Machine-learning estimates for possibly hypothetical materials (not calculations).

[ML-r2SCAN+rVV10] orthorhombic ScKCs2Sb2 (No. 72): predicted band gap = 1.34 eV
[ML-r2SCAN+rVV10] tetragonal Ce2RbSbS8 (No. 121): predicted band gap = 0.59 eV
[ML-r2SCAN+rVV10] tetragonal SnZr3O8 (No. 121): predicted band gap = 4.53 eV
[ML-r2SCAN+rVV10] trigonal K2FrBr3 (No. 164): predicted band gap = 4.69 eV
[ML-r2SCAN+rVV10] tetragonal BaSbAs2 (No. 123): predicted band gap = 0.00 eV
[ML-r2SCAN] orthorhombic Ag2CuSc (No. 62): predicted band gap = 0.00 eV
[ML-r2SCAN+rVV10] orthorhombic GaGe3Sb (No. 74): predicted band gap = 0.00 eV
[ML-r2SCAN] hexagonal Au5CoSr6 (No. 193): predicted band gap = 0.00 eV
[ML-LDA] tetragonal TiOI (No. 123): predicted band gap = 0.00 eV
[ML-SCAN] orthorhombic rhodium(III) phosphate (No. 20): predicted band gap = 1.30 eV
[ML-r2SCAN] monoclinic Pd2Ag6Ga2Nb9O9 (No. 10): predicted band gap = 0.00 eV
[ML-r2SCAN+U] orthorhombic Cu2BeMn5O11 (No. 52): predicted band gap = 0.44 eV
[ML-r2SCAN] monoclinic Ni2CaSi3 (No. 12): predicted band gap = 0.00 eV
[ML-r2SCAN] orthorhombic ZnBa3Y3 (No. 44): predicted band gap = 0.00 eV
[ML-r2SCAN] tetragonal Al2TlPd2Ir (No. 129): predicted band gap = 0.00 eV
[ML-r2SCAN] Ba3AuSn3Si2 (P-62m): predicted band gap = 0.00 eV
[ML-r2SCAN] rhombohedral ScLiSe2 (No. 166): predicted band gap = 1.50 eV
[ML-r2SCAN] Li2Ba2TeO6 (R-3m): predicted band gap = 3.69 eV
[ML-r2SCAN] triclinic MgBa8Si3P10 (No. 1): predicted band gap = 1.24 eV
[ML-r2SCAN] tetragonal N4FeZn3 (No. 123): predicted band gap = 0.00 eV
[ML-r2SCAN] monoclinic HgAl4Be7Mn2Te16 (No. 8): predicted band gap = 1.54 eV
[ML-optB86b-vdW] orthorhombic Cr2GaY2 (No. 71): predicted band gap = 0.00 eV
[ML-r2SCAN] orthorhombic Ru3Tc2Al6Be3 (No. 65): predicted band gap = 0.00 eV
[ML-r2SCAN] cubic ZrBa2SbO6 (No. 225): predicted band gap = 0.00 eV